Predictions of a model fitted to DFT for real and hypothetical materials (not calculations):

Pd2As/SiGe (110) by ML-DFT (r2SCAN) -> interface energy 0.00 J/m²
Ru2Si/InAlP2 (001) by ML-DFT (r2SCAN) -> interface energy 0.73 J/m²
Nb on diamond(111) by ML-DFT (r2SCAN) -> interface energy 2.57 J/m²
Ir/GaN (0001) by ML-DFT (r2SCAN) -> interface energy 1.43 J/m²
Ti3SiC2 on CdSe(000-1) by ML-DFT (r2SCAN) -> interface energy -1.81 J/m²
Hf2Cu/AlP (110) by ML-DFT (r2SCAN) -> interface energy 0.24 J/m²
ScPd on ZnTe(110) by ML-DFT (r2SCAN) -> interface energy 0.02 J/m²
PdAs2/CdSe (10-10) by ML-DFT (r2SCAN) -> interface energy 0.95 J/m²
TiC/β-Ga2O3 (001) by ML-DFT (r2SCAN) -> interface energy -1.08 J/m²
NbGa3/Si (111) by ML-DFT (r2SCAN) -> interface energy 1.12 J/m²
HfPd3/β-Ga2O3 (100) by ML-DFT (r2SCAN) -> interface energy 0.14 J/m²
ZrAl3/AlAs (001) by ML-DFT (r2SCAN) -> interface energy 1.05 J/m²
Hf2Si on InGaAs2(001) by ML-DFT (r2SCAN) -> interface energy 0.36 J/m²
CuZn/diamond (100) by ML-DFT (r2SCAN) -> interface energy 4.22 J/m²
ScCo/ZnSe (110) by ML-DFT (r2SCAN) -> interface energy -0.36 J/m²
CoSi/CdSe (0001) by ML-DFT (r2SCAN) -> interface energy 1.81 J/m²